Estimates for ideal, clean interfaces

At the surrogate r2SCAN+rVV10 level, Fm-3m CaSe(100) on P4/nmm PrOBr(001) shows an interface separation energy of 0.52 J m⁻². At the surrogate r2SCAN+rVV10 level, Ba₂PbO₄(112) with a V₂O₅(001) overlayer shows an interface separation energy of 0.6 J m⁻². According to surrogate r2SCAN+rVV10, AgCd₂GaS₄(100) with a MgCu₂(110) overlayer (remark: this method failed a lab check: work of separation) has an interface separation energy of 1.63 J m⁻². At the surrogate r2SCAN+rVV10 level, Tl(0001)/MgTiO₃(101̄4) (remark: this method failed a lab check: a work of adhesion's change between two substrates) shows a work of interfacial separation per unit area of 0.51 J m⁻². According to surrogate r2SCAN+rVV10, TiSi₂(021) (Cmcm) with a TaMoN(001) overlayer has an interface separation energy of 1.57 J m⁻². According to surrogate r2SCAN+rVV10, TiB(001) with an Au(110) overlayer has an interface separation energy of 3.55 J m⁻². At the surrogate r2SCAN+rVV10 level, Pm-3m LuPd(100) on Fm-3m Mg2Sn(111) (remark: this method failed a lab check: work of separation) shows an interface separation energy of 1.73 J m⁻². According to surrogate r2SCAN+rVV10, Ti₃AlN(110) with a Sn(100) overlayer has an interface separation energy of 3.15 J m⁻². At the surrogate r2SCAN+rVV10 level, LaOF(100) with a KZnF₃(110) overlayer shows an interface separation energy of 0.79 J m⁻². At the surrogate r2SCAN+rVV10 level, Li(110) with a LiGa(110) overlayer shows an interface separation energy of 1.41 J m⁻². According to surrogate r2SCAN+rVV10, MgAg(100) with a CrB(111) overlayer has an interface separation energy of 2.55 J m⁻². According to surrogate r2SCAN+rVV10, CsN₃(101) with a Sc₂C(011̄1) overlayer (remark: this method failed a lab check: work of separation) has an interface separation energy of 1.01 J m⁻².